{"compound": "AgBiIn4Se8", "space_group": "R3m", "method": "ML-r²SCAN+rVV10", "estimated VBM–CBM gap [eV]": 0.00}